Estimates, from a fitted model

For each compound: ML-estimated static dielectric constant; ML-estimated formation enthalpy [eV/atom]; ML-estimated forbidden gap [eV]; ML-estimated Debye temperature [kelvin]; ML-estimated high-frequency dielectric constant
Ba$_{1.5}$Sr$_{0.5}$TbNbCe$_{0.018}$O$_{6.04}$ [#87] | 38.0, -3.40, 3.78, 405, 4.4
GdHgSSb | 20.6, -1.04, 0.74, 172, 11
TiTmSbO$_6$ | 19.1, -2.89, 3.33, 497, 4.2
La$_2$Si$_4$O$_{11}$ | 9.2, -3.41, 7.04, 468, 2.9
InCa$_2$SbO$_6$ | 15.0, -2.53, 4.03, 508, 3.7
Ag$_{0.96}$Cs$_{0.04}$H [#225] | 15.3, 0.18, 2.11, 215, 6.7
ScMn1.9Mg0.1TaO6 | 20.9, -2.95, 3.18, 482, 4.4
EuTiSbO6 [Pnma] | 22.5, -2.82, 3.29, 472, 4.4
YbNaN$_2$O$_7$ | 6.6, -1.40, 3.64, 300, 2.6
HoBaCsS$_3$ | 11.3, -2.22, 3.54, 225, 4.5
NiScO$_3$ | 21.7, -2.48, 0.68, 590, 9
Hf3SiO8 | 16.4, -3.67, 6.11, 476, 4.1
N$_{0.04}$C$_{0.96}$ | 6.2, 0.04, 2.09, 1011, 5.9
K0.1Na0.9NbO3 | 58, -2.71, 3.44, 498, 4.6
Cu$_3$Zr$_4$BaO$_{12}$ | 39.7, -2.86, 2.05, 520, 5.0
Re$_{0.71}$Os$_{0.29}$C$_4$O$_4$ | 4.84, -0.68, 3.10, 249, 3.3
Sr3Si2C3O13 | 8.1, -2.66, 7.09, 474, 2.7
CuCdTa$_2$O$_7$ | 27.8, -2.39, 2.50, 376, 4.8
Ta$_2$Sr$_5$Sb$_2$O$_{15}$ | 21.9, -2.93, 4.19, 440, 3.9
VTiTbO$_6$ | 18.4, -3.17, 2.77, 459, 4.6
BaHo2MgO5 | 17.3, -3.54, 5.16, 409, 3.8
TmAgS2 | 14.7, -1.52, 2.50, 223, 6.3
GdIrMoO8Ta | 16.4, -2.47, 1.85, 355, 5.7
ZnSb$_2$ | 19.6, -0.12, 0.62, 233, 16
CsGe5BiO12 | 12.0, -1.85, 3.76, 337, 3.2
Sr$_3$SbI$_{0.736}$N$_{0.184}$O$_{0.06}$ | 16.1, -1.21, 1.11, 203, 7.2
Ba$_2$Pb$_{0.99}$Zn$_{0.01}$WO$_6$ [#225] | 63, -2.52, 2.93, 257, 5.2
Sr$_{0.85}$Eu$_{0.15}$Se [#225] | 10.0, -2.33, 2.78, 243, 4.8
Nd$_3$B$_5$O$_{12}$ [#230] | 10.1, -3.27, 6.19, 590, 3.3
Yb$_{0.3}$Sn$_{0.7}$O$_{1.943}$ | 14.1, -2.51, 3.55, 452, 3.9
ZnNa$_2$P$_4$O$_{12}$ | 6.3, -2.43, 6.71, 453, 2.5
Sr$_{0.1}$Ba$_{1.9}$InNbS$_{0.02}$O$_{6.06}$ | 30.2, -2.94, 3.62, 453, 4.5